Estimated by a model fitted to DFT

| Crystal | System | Method | Remark | Result |
|---|---|---|---|---|
| 4H-SiC | Ge_{C}-Cr_{Si} complex | ML-HSE06 | shallow levels aren't counted | transition level ε(0/-) measured from the VBM 2.42 eV |
| baddeleyite-type HfO2 | v_{O}-N_{O} complex | ML-predicted HSE06 | - | association energy for (N_{O}–v_{O})[7+] from N_{O}[5+] + v_{O}[2+] (> 0 is attractive) -1.41 eV |